Surrogate-model predictions

## film of P63/mmc Lu(10-11) on Pm-3m TbZn(110)
ML-r2SCAN+rVV10 results
work of separation: 2.4 J/m²

## film of Fm-3m Ni(100) on Pm-3m ScRh3(100)
ML-r2SCAN+rVV10 results
work of separation: 4.58 J/m²